| Formula | Symmetry | Theory | Result |
|---|---|---|---|
| YTeZn2 | Cmcm | ML-r²SCAN | interband ε2 (1.5 eV) 15.4 |
| La4SbPS2 | P2/m | ML-r²SCAN+rVV10 | transverse sound speed 2.75 km/s |
| BaFeOF3 | P21/c | ML-r²SCAN | elastic constant (C11) 106 GPa |
| CaB2F12 | C2 | ML-r²SCAN+rVV10 and r²SCAN | largest shear thickness coupling k2 6.5 % |
| Sc2Pt4GaGe | P4/nmm | ML-r²SCAN | bulk over shear modulus 2.92 |
| Sr14CdPb | P-3m1 | ML-r²SCAN | volume 49.3 Å³ per atom |
| Ba2ZrMoO6 | Fm-3m | ML-r²SCAN | distance to the next conduction band of its spin 1.08 eV |
| AlPdTi5 | P4/mmm | ML-r²SCAN | absorption of a small sphere in water (700 to 1350 nm) 4.27 μm²/μm³ |